Rough figures, taken from calculations and perturbed at random.

The approximate HSE06 prediction for the metastable donor level (0/+) above Ev of a defect pair of the Se vacancy and an In atom occupying a Zn lattice site in zinc-blende ZnSe is about 1.90 eV.
The approximate r²SCAN functional places the metastable double acceptor level (2-/-) above Ev for a defect pair of the N interstitial and the N interstitial in 4H-SiC at about 2.1 eV.
The metastable double acceptor level (2-/-) above Ev for a defect pair of the Hf vacancy and a P atom occupying a Si lattice site in hafnon (HfSiO4) (remark: P_Si–v_Hf can rearrange into a lower defect), according to approximate r²SCAN, is 0.92 eV.
For the metastable triple acceptor level (3-/2-) above Ev for a defect pair of a N atom occupying an O lattice site and a C atom occupying an O lattice site in HfZrO4 (Pc, No. 7, ordered alloy) (remark: a level of C_O–N_O may be missing), the approximate HSE06 value is about 3.73 eV.
Based on approximate HSE06, the metastable triple acceptor level (3-/2-) above Ev for a defect pair of the F interstitial and a Si atom occupying a Zr lattice site in m-ZrO2 (remark: some electrons of Si_Zr–F_i(-3) may be the host's own; Si_Zr–F_i can rearrange into a lower defect) is estimated at 5.5 eV.
The approximate HSE06 data give the metastable transition level (4-/3-) above Ev for a defect pair of the Hf vacancy and a Si atom occupying a Hf lattice site in HfZrO4 (Pc, No. 7, ordered alloy) (remark: Si_Hf–v_Hf(-4) may not be converged) as about 1.32 eV.
In approximate r²SCAN, the metastable transition level (5+/6+) above Ev associated with C on O's site next to Ge on Zr's site in monoclinic ZrO2 (P21/c) (remark: the host may rearrange around C_O–Ge_Zr(+6); C_O–Ge_Zr(+6) may not be converged) is about 2.13 eV.
Estimated metastable transition level (4-/3-) above Ev for a defect pair of a Ta atom occupying a Hf lattice site and a N atom occupying an O lattice site in HfZrO4 (Pc, No. 7, ordered alloy) (remark: some electrons of N_O–Ta_Hf(-4) may be the host's own) (approximate PBE0): 6.4 eV.
As for a defect pair of the H interstitial and a Sc atom occupying an Al lattice site in wurtzite AlN (P6_3mc, No. 186), the metastable donor level (0/+) above Ev with approximate r²SCAN comes out at 3.65 eV.
With approximate HSE06, the metastable acceptor level (-/0) above Ev for a defect pair of the O self-interstitial and a Si atom occupying a Ga lattice site in β-Ga2O3 (C2/m, No. 12) is 2.43 eV.
Note that the approximate HSE06 metastable acceptor level (-/0) above Ev for Hf on Zr's site next to Mg on Zr's site in monoclinic ZrO2 (P21/c) is about 1.15 eV.
For a defect pair of the H interstitial and a Cd atom occupying a Ga lattice site in zinc-blende GaP, the approximate HSE06 metastable double acceptor level (2-/-) above Ev is 1.99 eV.
Turning to a defect pair of a Cl atom occupying an O lattice site and a C atom occupying an O lattice site in beta-Ga2O3 (C2/m, No. 12), the approximate HSE06 metastable triple donor level (2+/3+) above Ev amounts to about 2.5 eV.
We consider a defect pair of a Si atom occupying a Hf lattice site and a Ba atom occupying a Hf lattice site in monoclinic HfO2 (remark: the host may rearrange around Ba_Hf–Si_Hf(0)), for which the approximate r²SCAN metastable acceptor level (-/0) above Ev is about 0.63 eV.
[approximate HSE06] The metastable double acceptor level (2-/-) above Ev for a defect pair of a Zr atom occupying a Hf lattice site and a C atom occupying an O lattice site in m-HfO2 is about 2.7 eV.
For the metastable acceptor level (-/0) above Ev for P on Si's site next to P on Si's site in Si2N2O (Cmc21), the approximate r²SCAN value is 5.24 eV.
